Values estimated by a neural network for real and hypothetical materials

| crystal | symmetry | system | theory | remark | result |
|---|---|---|---|---|---|
| YScCu10 | Pmmm | (111) surface | ML-DFT (r2SCAN) | - | WF 4.02 eV |
| Fe$_6$Ga$_3$Mn$_2$Ti$_9$ | R3m | - | ML-DFT (r2SCAN) | - | plasma energy 2.34 eV |
| NbPdAs8 | P-31c | (0001) surface | ML-DFT (r2SCAN) | - | γ$_{surf}$ 0.60 J/m^2 |
| amorphous Sb19As19Se62 | - | - | ML-r2SCAN+rVV10 | a learned potential made the glass | dens. 4.82 g cm⁻³ |
| crystalline HfTiN$_2$/a-HfSiO$_4$, with 7 O/nm² at the interface | - | - | ML-DFT (r2SCAN) | a learned potential made the glass; this method failed a lab check | effective work function (EWF) 5.25 eV |
| CrPdSe$_3$ | P2$_1$/m | - | ML-r2SCAN+rVV10 | - | α$_V$/3 at 300 K 11.4 ppm/K |
| NbAgF$_6$ | P$\bar{3}$1c | - | ML-DFT (r2SCAN) | - | effective mass of electrons 17.9 m0 |
| Sn$_2$MgY | I$\bar{4}$2m | - | ML-DFT (r2SCAN) | - | estimated band gap 0.00 eV |
| Sr7MnSn8F48 | Fm-3m | (100) surface, from the bulk band edges | ML-DFT (r2SCAN) | - | IP 7.36 eV |
| amorphous Fe81Al11Mo8 | - | - | ML-DFT (r2SCAN) | a learned potential made the glass | ΔE$_f$ 0.11 eV per atom |
| Dy2Sc6Ta5Ge4C7 | Pnma | - | ML-DFT (r2SCAN) | - | plasma energy 2.00 eV |
| interface between Ni$_3$Sn$_4$ and InAlAs$_2$(110) | - | - | ML-DFT (r2SCAN) | - | interface energy E$_{int}$ 0.84 J/m^2 |
| interface between YNi$_3$ and GaSb(110) | - | - | ML-DFT (r2SCAN) | - | interface energy E$_{int}$ -0.08 J/m^2 |
| AlCaSiH | P3m1 | - | ML-DFT (r2SCAN) | - | formation enthalpy -0.46 eV per atom |
| melt-quenched amorphous Ga$_2$O$_3$–Y$_2$O$_3$–SnO$_2$ (40.9 mol% Ga$_2$O$_3$, 33 mol% Y$_2$O$_3$, 26.1 mol% SnO$_2$) | - | - | ML-DFT (r2SCAN) | a learned potential made the glass | low-frequency dielectric constant 14.8 |
| (102)-oriented Al$_2$AuPt surface | P4mm | - | ML-RPBE | - | ΔE_H (RPBE) -0.13 eV |
| melt-quenched amorphous Si$_{0.88}$Sc$_{0.12}$O$_{1.69}$N$_{0.17}$ | - | - | an ML model of a learned potential | - | dens. 2.42 g cm⁻³ |
| amorphous Hf67Zn33 oxide | - | - | ML-r2SCAN+rVV10 | a learned potential made the glass | ΔE$_f$ -3.18 eV per atom |
| monoclinic PdNd2BaO5 | No. 4 | - | ML-hybrid DFT (HSE06) | - | high-frequency dielectric constant 4.64 |
| amorphous Ge54Al46 oxynitride with 27% N | - | - | ML-hybrid DFT (HSE06) | a learned potential made the glass | estimated electronic gap counting tail states 3.78 eV |
| NpAc$_3$Rb$_2$KS$_8$ | P3m1 | - | ML-r2SCAN and r2SCAN+rVV10 | - | high-frequency dielectric constant 4.29 |
| Na(110) [Im$\bar{3}$m]/SiO$_2$(101) [I$\bar{4}$2d] contact | - | - | ML-r2SCAN+rVV10 with HSE06 band edges | this method failed a lab check | n-type barrier height 1.94 eV |
| CsNaLiSb | P21/m | Ni on Cs's site | ML-hybrid DFT (HSE06) | further charges may be stable | transition level ε(0/-) measured from the VBM 1.00 eV |
| double-layer GeSe$_2$ | - | - | ML-r2SCAN+rVV10 | this method failed a lab check | reversible work of separation per unit interface area 0.262 J/m^2 |